Surrogate-model predictions

ZrSiO4 (I41/amd), Nb on Zr's site next to W on Si's site
functional: ML-estimated HSE06 hybrid DFT
remark: shallow levels aren't counted
(-2/-3) level relative to the valence band maximum: 6.29 eV

h-BN (P63/mmc), B on N's site next to Cd on B's site
functional: surrogate HSE06 hybrid DFT
remark: shallow levels aren't counted
(+3/+2) level relative to the valence band maximum: 0.47 eV

2H-tungsten diselenide (P6₃/mmc, no. 194), Hᵢ-Cᵢ complex
functional: surrogate HSE06 hybrid DFT
remark: shallow levels aren't counted
(+1/0) level relative to the valence band maximum: 0.77 eV

aluminum nitride, O_N-In_Al complex
functional: ML-estimated HSE06 hybrid DFT
remark: shallow levels aren't counted
(+1/-1) level relative to the valence band maximum: 4.61 eV

2H-WS2 (P63/mmc), Al on W's site next to Sb on W's site
functional: surrogate HSE06 hybrid DFT
remark: shallow levels aren't counted
(-3/-4) level relative to the valence band maximum: 1.46 eV

zinc oxide, Ge_Zn-Ag_Zn complex
functional: estimated HSE06 hybrid DFT
remark: shallow levels aren't counted
(+2/+1) level relative to the valence band maximum: 0.35 eV

baddeleyite (zirconia), Crᵢ-Ag_Zr complex
functional: ML-HSE06 hybrid DFT
remark: shallow levels aren't counted
(+3/+2) level relative to the valence band maximum: 0.28 eV

zinc-blende ZnS (F4̄3m, no. 216), Fe_Zn-Ba_Zn complex
functional: ML-HSE06 hybrid DFT
remark: shallow levels aren't counted
(0/-1) level relative to the valence band maximum: 3.35 eV